Surrogate-model predictions

formula  case  method  Eb (positive means attraction) for Li(i)^{•} + Na(i)^{•} -> (Li(i)-Na(i))^{••} [eV]
monoclinic HfO2  Li-Na pair (Li(i)–Na(i))  ML-estimated hybrid DFT (HSE06)  -0.07